# Predictions of a model fitted to DFT for possibly hypothetical materials (not simulated directly)

[ML-r2SCAN+rVV10] non-crystalline silicon lanthanum boron oxide (Si0.44La0.4B0.16O1.72) (remark: a learned potential made the glass): Young's modulus of elasticity = 70 GPa
[ML-r2SCAN+rVV10] amorphous S47Sn28Ga25 oxide (remark: a learned potential made the glass): Young's modulus of elasticity = 61 GPa
[ML-r2SCAN+rVV10] amorphous Ti87Zr10Ta3 oxide (remark: a learned potential made the glass): Young's modulus of elasticity = 125 GPa
[ML-r2SCAN+rVV10] non-crystalline Sb-Ge-Se (31 at.% Ge and 24 at.% Se, balance Sb) (remark: a learned potential made the glass): Young's modulus of elasticity = 35.5 GPa
[ML-r2SCAN+rVV10] amorphous In90Sb10 oxide (remark: a learned potential made the glass): Young's modulus of elasticity = 108 GPa
[ML-r2SCAN+rVV10] non-crystalline tin silicon indium oxide (Sn0.71Si0.22In0.07O1.965) (remark: a learned potential made the glass): Young's modulus of elasticity = 106 GPa
[ML-r2SCAN+rVV10] non-crystalline tin tantalum germanium oxide (Sn0.67Ta0.24Ge0.09O2.12) (remark: a learned potential made the glass): Young's modulus of elasticity = 113 GPa
[ML-r2SCAN+rVV10] non-crystalline Al-Si-La-O (cation ratio Al:Si:La = 81:10:9) (remark: a learned potential made the glass): Young's modulus of elasticity = 131 GPa
[ML-DFT-r2SCAN] a-Fe-Cu-B (11 at.% Cu and 8 at.% B, balance Fe) (remark: a learned potential made the glass; the modulus is about 15% above a fully relaxed glass's): Young's modulus of elasticity = 143 GPa
[ML-r2SCAN+rVV10] non-crystalline Se-As-Sb-In (29 at.% As, 19 at.% Sb and 18 at.% In, balance Se) (remark: a learned potential made the glass): Young's modulus of elasticity = 31.4 GPa
[ML-r2SCAN+rVV10] non-crystalline HfSiTaON (12.6 at.% Hf, 12.6 at.% Si, 7.9 at.% Ta, 60.2 at.% O and 6.7 at.% N) (remark: a learned potential made the glass): Young's modulus of elasticity = 104 GPa
[ML-r2SCAN+rVV10] non-crystalline silicon lithium boron aluminum oxide (Si0.62Li0.14B0.13Al0.11O1.67) (remark: a learned potential made the glass): Young's modulus of elasticity = 63 GPa